Properties predicted by machine learning (not simulated directly).

the hexagonal Zr5Si3(10-10)/cubic BP(111)B interface, coincidence cell 2 was studied in ML-r2SCAN+rVV10 (remark: this method failed a lab check), where its ideal work of separation (W_sep) equals 3.73 J/m².
Within ML-r2SCAN+rVV10 with HSE06 band edges, a trigonal ZrS2(0001)/rhombohedral LaAlO3(0001) heterostructure is found to have a hole barrier from the film into the substrate of 0.54 eV.
Pm-3m TbHg(100) on P-3m1 AgScSe2(10-12) was studied in ML-r2SCAN+rVV10 with HSE06 band edges (remark: this method failed a lab check; 4f levels left out), where its n-type SBH equals 0.21 eV.
Within ML-r²SCAN, K3YAl3B12S12I (space group P6322) is found to have a conduction-band effective mass of 1.13 mₑ.
An isolated Cu solute atom in Pd (space group P6/mmm) was studied in ML-r²SCAN, where its solution energy relative to the elemental solute equals -0.15 eV.
Sr2SeCl2 (space group P-3m1) was studied in ML-r²SCAN, where its bulk modulus B equals 32.7 GPa.
Within ML-r2SCAN+rVV10 with HSE06 band edges, rutile-type IrO2(100)/hexagonal MoSe2(0001) (remark: this method failed a lab check) is found to have an n-type SBH of 1.17 eV.
Within ML-r2SCAN, over all directions, the potassium lithium magnesium oxide KLiMgO2 (space group P1) is found to have a conduction-band effective mass of 0.46 mₑ.
the InGaAs (In content 56.25%)–In0.125Al0.3125Ga0.5625As0.875Sb0.125 heterointerface, (001) orientation, at the in-plane lattice constant of InP was studied in ML-HSE06 + spin-orbit coupling (remark: this method failed a lab check), where its hole barrier from the first layer into the second layer equals -0.05 eV.
Within ML-r2SCAN+rVV10, Pt(111) on Ti-ended Ti5Si3(10−11) (Mn5Si3 structure) (remark: this method failed a lab check) is found to have a separation work of 5.29 J/m².
RuO2(110)/ML GeS was studied in ML-r2SCAN+rVV10 with HSE06 band edges (remark: this method failed a lab check), where its n-type SBH equals 1.50 eV.
H dissolved in Ta at 750 K was studied in ML-r²SCAN, where its free energy of grain boundary segregation equals -0.60 eV.
Within ML-r²SCAN, MgIn10Se10S6 (space group Cm) is found to have a conduction-band effective mass of 0.173 mₑ.
the potassium tin phosphide K5SnP3 (space group P21/c) was studied in ML-r²SCAN, where its isotropic average of the lattice thermal conductivity tensor at room temperature without isotopic disorder (phonon Boltzmann equation, r2SCAN meta-GGA) equals 0.55 W/mK.
R-3m KHoS2(10-14) on Fm-3m Cs2ZrCl6(111) was studied in ML-r2SCAN+rVV10 with HSE06 band edges (remark: 4f levels left out), where its hole barrier from the film into the substrate equals 2.93 eV.
Within ML-r2SCAN+U, the barium lutetium tantalum oxide Ba2LuTaO6 (space group P-1) (at a temperature of 300 K) is found to have a lattice contribution to thermal conductivity in the isotopically pure limit of 2.13 W/mK.